* P₂TaTi (R3̄m): ML-DFT-r2SCAN plasma frequency 5.82 eV
* Cl₆CsHIr (Cc): ML-r²SCAN+rVV10 formation energy -1.04 eV/atom
* Ba₂GaS₅Sc (Cmc2₁): ML-r²SCAN+rVV10 bulk modulus 48.6 GPa
* HfZrO₄ (001) (P1̄) [baddeleyite (001)]/KDyS₂ (101̄1) (R3̄m) interface: ML-r²SCAN+rVV10 (remark: this method failed a lab check) work of separation 0.88 J/m²
* CsCu₅P₂Pt (P4/mmm): ML-r²SCAN+rVV10 formation energy -0.23 eV/atom
* ScGa₂ deposited on β-Ga₂O₃ (100): ML-DFT-r2SCAN interface energy -1.46 J/m²
* CeHfN3H (P3m1): ML-DFT-HSE06 estimated band gap 2.27 eV
* ordered In₄As₂.₅P₀.₅ (I4̄): ML-r²SCAN+rVV10 plasma frequency 2.81 eV
* TiN (100)/1L α-In₂Se₃ (tetrahedral In down): ML-r²SCAN+rVV10 unrelaxed work of separation 0.57 J/m²
* La₄Sc₃Se₈Tm (R3̄m): ML-DFT-HSE06 (remark: 4f levels left out) estimated band gap 0.00 eV
* CaFMgSb (P4/nmm), evaluated at temperature T = 300 K: ML-DFT-r2SCAN isotopically pure lattice thermal conductivity 2.44 W/(m K)
* Ru (P6₃/mmc), Co at infinite dilution: ML-DFT-r2SCAN heat of solution from its element 0.57 eV